Values estimated by a neural network for known or invented materials (not first-principles results).

formula & space group & functional & α at 589 nm (direct transitions only) [per μm] \\
\hline
Ag(TaH$_{3}$)F & I2$_{1}$3 & ML-r2SCAN+rVV10 shifted to the HSE06 gap & 1.0 \\
Ge$_{12}$H$_{10}$W$_{4}$O$_{3}$ & P$\bar{1}$ & ML-r2SCAN+rVV10 shifted to the HSE06 gap & 5.6 \\
RbZnBr$_{3}$ & Pnma & ML-r2SCAN shifted to the HSE06 gap & 0.0 \\
Na$_{2}$TlYbCl$_{6}$ & R$\bar{3}$ & ML-r2SCAN+rVV10 shifted to the HSE06 gap & 0.0 \\
sulvanite-type copper tantalum telluride & - & ML-r2SCAN shifted to the HSE06 gap & 0.1 \\
Cu$_{7}$Sn(BO$_{3}$)$_{6}$ & R32 & ML-r2SCAN shifted to the HSE06 gap & 0.0 \\
Na16Mg7CdCu8Br48 & P1 & ML-r2SCAN+U+rVV10 shifted to the HSE06 gap & 6.0 \\
K2CeNpS4 & P2/m & ML-r2SCAN+rVV10 shifted to the HSE06 gap & 0.3 \\
SrMnPtO$_{6}$ & P312 & ML-r2SCAN shifted to the HSE06 gap & 31.4 \\
HgGeI4 & C2/m & ML-r2SCAN+rVV10 shifted to the HSE06 gap & 0.0 \\
LaAg(SO4)2 & P-1 & ML-r2SCAN shifted to the HSE06 gap & 0.0 \\
Lu$_{2}$O$_{2}$Se (lutetium oxyselenide) & P2/c & ML-r2SCAN+rVV10 shifted to the HSE06 gap & 0.0 \\
La$_{6}$TcCl$_{10}$ & P1 & ML-r2SCAN+rVV10 shifted to the HSE06 gap & 13.1 \\
RbBaP & Cmc2$_{1}$ & ML-r2SCAN+rVV10 shifted to the HSE06 gap & 4.5 \\
C$_{5}$H$_{3}$MgN$_{5}$O$_{2}$ & P2$_{1}$/c & ML-r2SCAN+rVV10 shifted to the HSE06 gap & 0.0 \\
RbLaClF$_{7}$ & F$\bar{4}$3m & ML-r2SCAN shifted to the HSE06 gap & 0.0 \\